Values estimated by a neural network for real and hypothetical materials (not calculations).

When orthorhombic KAs(010) grown on tetragonal BaTiO₃(100) is calculated with ML-r2SCAN+rVV10 with HSE06 band edges, the valence band lineup (KAs measured from BaTiO₃) is 3.15 eV.
We ran ML-r2SCAN+rVV10 on amorphous Ti56W44 oxide (remark: a learned potential made the glass) and found that its Young's modulus E is 63 GPa.
When the Nb₂Te homobilayer is calculated with ML-r2SCAN+rVV10 (remark: this method failed a lab check), the separation work is 0.520 J/m^2.
When CdSi7Bi2 (space group Pmma) is calculated with ML-TASK, the predicted bandgap is 0.00 eV.
We ran ML-RPBE on the (001) facet of monoclinic Sc₃Mn₁₈Sn₁₉ (space group Cm, No. 8) and found that its RPBE ΔE_ads(*N) is -0.12 eV.
We ran ML-r2SCAN on the (210) facet of cubic FeMn₂ (space group Fm3̄m, No. 225) and found that its WF is 3.99 eV.
When Y4PSe3 (space group I4/mmm) is calculated with ML-r2SCAN+rVV10, the ΔE_f is -2.06 eV atom⁻¹.
When the (011) facet of monoclinic BiCoF₅ (space group C2/c, No. 15) (from the bulk band edges) is calculated with ML-HSE06, the valence band maximum below the vacuum level is 7.43 eV.
When orthorhombic Co₅SiP₂ (space group Amm2, No. 38) is calculated with ML-HSE06, the predicted bandgap is 0.00 eV.
We ran ML-HSE06 + SOC on the junction between GaN and In₀.₀₆₂₅Al₀.₁₈₇₅Ga₀.₇₅N, (0001) orientation, at the in-plane lattice constant of Al₀.₁₈₇₅Ga₀.₈₁₂₅N (remark: this method failed a lab check) and found that its valence band lineup (GaN measured from In₀.₀₆₂₅Al₀.₁₈₇₅Ga₀.₇₅N) is 0.05 eV.
When a-ScON (41.4 at.% Sc, 51.6 at.% O and 7 at.% N) is calculated with ML-r2SCAN (remark: a learned potential made the glass), the predicted bandgap energy with band tails included is 3.15 eV.
When amorphous Ga6Sb13Se64S17 is calculated with ML-r2SCAN+D3 (remark: a learned potential made the glass), the energy of formation (E_form) is -0.07 eV atom⁻¹.
We ran ML-HSE06 on the (102) surface of Li3Cr2TiO6 (space group Pnma) (from the bulk band edges) and found that its valence band maximum below the vacuum level is 4.15 eV.
When monoclinic Ba₈Nb₃Fe₃O₂₀ (space group C2/c, No. 15) is calculated with ML-r2SCAN+U, the shear modulus is 59 GPa.
We ran ML-RPBE on the (01-15) surface of RaSnO3 (space group R-3m) and found that its CO adsorption energy (RPBE) is -0.45 eV.
When orthorhombic CuTe₂ (space group Pmn2₁, No. 31) is calculated with ML-r2SCAN+rVV10, the average linear thermal expansion coefficient at room temperature is 15.6 ×10⁻⁶ K⁻¹.